| crystal | space group | system | functional | remark | result |
|---|---|---|---|---|---|
| tetragonal YAl₃P₄ | I4̄, no. 82 | point defect Hᵢ, in the growth that favours it most | ML-r2SCAN with HSE06 band edges | further charges may be stable | midgap formation energy 1.01 eV |
| RuAl(110)/LiTaO₃(112̄0) (lithium niobate type) stack | - | - | ML-r2SCAN+rVV10 with HSE06 band edges | - | φBn 1.49 eV |
| PtTe2S6 | C2/m | Ni on Pt's site | ML-DD-RSH-CAM | further charges may be stable | (0/1-) level relative to the valence band maximum 0.60 eV |
| a-Si₂₇Ga₁₃.₉O₂₇.₈N₃₁.₃ | - | - | ML-r2SCAN+rVV10 | a learned potential made the glass | E 150 GPa |
| monoclinic Nb₇MoN₁₂ | Pm, no. 6 | neutral point defect V_N, N-rich | ML-r²SCAN | - | formation enthalpy 0.52 eV |
| triclinic BaSc₄Zn₂CrO₁₂ | P1̄, no. 2 | - | ML-r2SCAN+U | - | conduction-band effective mass 11.7 m0 |
| orthorhombic Rb₃AgSi₄ | Pmmn, no. 59 | Ag and Si on each other's sites, charge: 0 | ML-r²SCAN | - | close anti-site pair energy 1.33 eV |
| Pb on InGaP2(110) | - | - | ML-r²SCAN | - | energy per unit interface area 0.54 J m-2 |
| hexagonal Zr₂ClTe(101̄0) surface | P6₃/mmc, no. 194 | - | ML-r²SCAN | - | electron work function 3.65 eV |
| CdP2 | P43212 | (001) surface | ML-r²SCAN | - | specific surface energy 0.50 J m-2 |
| AuSn contact to SiGe(110) | - | - | ML-r²SCAN | - | energy per unit interface area 0.70 J m-2 |
| interface of Hg₀.₂₅Cd₀.₆₈₇₅Mg₀.₀₆₂₅Te with Cd₀.₆₈₇₅Mg₀.₃₁₂₅Se₀.₁₂₅Te₀.₈₇₅, pseudomorphic on Al₀.₇₅Ga₀.₂₅Sb(001) | - | - | ML-HSE06 + SOC | this method failed a lab check | hole barrier from Hg₀.₂₅Cd₀.₆₈₇₅Mg₀.₀₆₂₅Te into Cd₀.₆₈₇₅Mg₀.₃₁₂₅Se₀.₁₂₅Te₀.₈₇₅ 0.39 eV |